Rough figures, taken from calculations and perturbed at random

approximate HSE06 hybrid DFT run on HfSiO4 in I41/amd, Si on Hf's site next to Ti on Hf's site finished: trap level Et − Ev (+1/0) = 0.7 eV
approximate HSE06 hybrid DFT run on alpha-alumina in R-3c, (N_O–Ca_Al) defect complex (remark: Ca_Al–N_O(+5) may not be converged; Ca_Al–N_O(+4) can rearrange into a lower defect; Ca_Al–N_O(+4) may not be converged; the host may rearrange around Ca_Al–N_O(+4)) finished: trap level Et − Ev (+5/+4) = 0.15 eV
approximate r2SCAN meta-GGA run on Cu2O (cuprous oxide) in Pn-3m, F_i migration, cuprite, -1 charge state (remark: The lowest form's or the saddle's largest moves, in the smaller cell and then in HSE06, add up to over 0.8 Å, so HSE06's value is less sure) finished: 3D migration barrier = 0.69 eV
approximate HSE06 hybrid DFT run on o-hafnium oxide in Pca21, (Zr_Hf–F_O) defect complex finished: association energy (positive means attraction) for F_O (q = 0) + Zr_Hf (q = 0) ⇌ (F_O–Zr_Hf) (q = 0) = 0.61 eV
approximate HSE06 hybrid DFT run on h-boron nitride in P63/mmc, Mg_B finished: trap depth Ec − Et (+1/0) = 4.7 eV
approximate r2SCAN meta-GGA run on GaN in P63mc, Si migration by the interstitial mechanism, wurtzite, charge +2 (remark: In r2SCAN a form with the displaced host atom further from the guest, or the host further rearranged, lies up to 0.3 eV below the lowest compact form) finished: migration barrier in the (0 0 1) plane = 1.15 eV
approximate HSE06 hybrid DFT run on zircon-type ZrSiO4, (V_Zr–V_O) defect complex (remark: the host may rearrange around v_O–v_Zr(+2); v_O–v_Zr(+2) may not be converged) finished: trap depth Ec − Et (+2/0) = 5.28 eV
approximate HSE06 hybrid DFT run on Ge (germanium) in Fd-3m, Ar_i migration, diamond-cubic, neutral finished: 3D migration barrier = 1.02 eV